Estimates, from a fitted model

Columns: ML-estimated forbidden gap [electronvolts]; ML-estimated Debye temperature θ_D [K]; ML-estimated relative permittivity
YP0.85As0.15O4 7.51 552 8
RbAgS 2.07 178 10
monoclinic VTeO3.2F0.8 (space group P21/c) 2.14 347 15
In2Ag2SeS3 1.76 196 10
Ca3TbRhO6 2.48 467 13
NiC2S1.94O0.06N2 2.47 267 6.3
Cs3Cu2Cl7 2.08 137 6.1
Na0.3K2.7PtO4 1.76 266 7.5
Mg0.95Mn0.05F2 9.57 615 5.4
HfTl2SnSe4 0.91 157 67
Cs2GeAs2Se6.3S2.7 1.92 154 10
Cu2La0.04Ge0.96Se3 1.09 243 14
NaNd(PtO3)2 1.66 367 14
orthorhombic Pb4SBr6 (space group Imm2) 2.77 123 40
In5SnSb3Te 0.20 186 20
GeLi2S3 3.26 335 7.6